Q: What does ML-r2SCAN give for a-ZrO<sub>2</sub> with a PdOs metal gate (remark: a learned potential made the glass)?
A: The unrelaxed W<sub>ad</sub> is 1.31 J/m2.

Q: What does ML-r2SCAN give for Cr<sub>2</sub>MoSi<sub>6</sub> (C222)?
A: The ion-clamped dielectric constant is 27.6.

Q: What does ML-r2SCAN give for Zn<sub>2</sub>YbAs<sub>2</sub> (P-3m1)?
A: The plasma energy is 1.14 eV.

Q: What does ML-r²SCAN+rVV10 give for Ba5TeS4 (R-3m) (at 300 K)?
A: The lattice thermal conductivity without isotope scattering is 3.3 W/m·K.

Task: estimate the ML-r2SCAN result for CuPt (R-3m).
Answer: E<sub>f</sub> -0.17 eV per atom

Task: estimate the ML-r2SCAN result for a (001)-oriented Ga<sub>3</sub>VTi<sub>3</sub>Sc<sub>13</sub> surface (P4/nmm).
Answer: r²SCAN adsorption energy of CO -3.88 eV

Task: estimate the ML-r²SCAN, quasi-harmonic to first order result for AgNdSO (P6<sub>3</sub>/mmc).
Answer: r²SCAN orientation-averaged coefficient of linear thermal expansion at 300 K 12.9 ppm/K

Task: estimate the ML-r²SCAN+rVV10 with HSE06 band edges result for the point defect F<sub>Te</sub> in AuLaBaTeS<sub>2</sub> (Cmcm) (under the most favorable growth conditions for the defect) (remark: further charges may be stable).
Answer: midgap formation energy 1.99 eV

Q: What does ML-r2SCAN give for MnTaTi<sub>2</sub>N (Cmcm)?
A: The ρ(300 K) is 42.0 μΩ·cm.

Q: What does ML-r2SCAN give for Al<sub>18</sub>Ta<sub>2</sub>Sn<sub>3</sub> (Fd-3m)?
A: The average linear thermal expansion coefficient at 300 K is 13.9 ppm/K.

Task: estimate the ML-r2SCAN result for Ca4SiTe2 (I-42d).
Answer: effective mass (holes) 0.82 m0

Task: estimate the ML-r2SCAN result for amorphous Ta<sub>22.8</sub>Mg<sub>6.4</sub>Y<sub>2.9</sub>O<sub>67.8</sub> (remark: a learned potential made the glass).
Answer: static dielectric constant 17.6